| Compound | Functional | Remark | Work of separation [J/m2] |
|---|---|---|---|
| Zn(0001) on top of α-cristobalite-structured SiO2(101) | ML-r²SCAN+rVV10 | this method failed a lab check | 0.25 |
| Bi(0001) on Ti5Si3(10−10) (Mn5Si3 structure) | ML-r²SCAN+rVV10 | this method failed a lab check | 1.27 |
| Cu(001) on top of LaOCl(001) | ML-r²SCAN+rVV10 | this method failed a lab check | 0.49 |
| Pb(001) on top of Sc2Si2O7(111) | ML-r²SCAN+rVV10 | this method failed a lab check | 0.35 |
| TiAl(101) on top of MoSi-terminated Mo3Si(001) | ML-r²SCAN+rVV10 | this method failed a lab check | 3.86 |
| Ca(111) on top of Sr2TiO4(001) | ML-r²SCAN+rVV10 | this method failed a lab check | 1.13 |
| La(111) on top of MoB(112) | ML-r²SCAN+rVV10 | this method failed a lab check | 3.19 |
| Sn(100) on Mo2N(001) (anti-anatase structure) | ML-r²SCAN+rVV10 | this method failed a lab check | 2.09 |
| Tl(0001) on top of polar orthorhombic hafnia-structured HfO2(110) | ML-r²SCAN+rVV10 | this method failed a lab check | 0.76 |
| Ni(111) on top of YTaO4(−111) | ML-r²SCAN+rVV10 | this method failed a lab check | 1.22 |
| Ag(001) on MgAl2O4(001) (spinel structure) | ML-r²SCAN+rVV10 | this method failed a lab check | 0.66 |
| Cu(111) on top of PbO(001) | ML-r²SCAN+rVV10 | this method failed a lab check | 0.74 |